Estimates, from a fitted model

For each compound: ML-estimated thermal conductivity [W m⁻¹ K⁻¹]; ML-estimated ΔH_f [eV/atom]; ML-estimated polycrystalline bulk modulus [GPa]
BrH5ZnZr2 | 12 -0.64 61
indium palladium oxide (In2PdO4) | 7.0 -1.53 172
As2Pb | 3.9 -0.06 43.7
sodium tin selenide (Na2SnSe2) | 0.9 -0.90 24.3
KTm(WO4)2 | 2.9 -2.71 111
holmium calcium dysprosium oxide (Ho3Ca4DyO10) | 1.6 -3.63 121
Tm3Al5O12 | 9 -3.68 190
Pnma Fe1.9Mg0.1SiO4 | 2.9 -2.24 141
cesium barium vanadium sulfide (Cs4BaV2S8) | 0.65 -1.45 19.1
Sr0.18Cd0.82F2 | 1.5 -2.75 91
sodium manganese zinc oxide (Na1.63Mn3Zn1.37O8) | 3.0 -1.92 110
Na2DyYF8 | 3.4 -4.00 74
Al4IK3O5S2 | 1.8 -2.53 43.4
cadmium tin molybdenum phosphide (CdSnMo2P6) | 4.7 -0.30 109
Cm Sr4GdB3O10 | 1.5 -3.25 93
PRhSn | 9 -0.53 141
ScRhCu intermetallic | 33 -0.59 143
cesium indium arsenide (Cs3InAs2) | 0.63 -0.57 15.3
hafnium yttrium oxide (Hf0.63Y0.37O1.909) | 2.7 -3.89 173
titanium cobalt telluride (TiCo2Te2) | 4.4 -0.48 51
TmNbO | 18 -2.02 155
Cs3Bi2I6Br3 | 0.20 -1.12 12.3
K2HfAs2O8 | 2.1 -2.33 51
KPr(MoS4)2 | 1.3 -1.03 27.2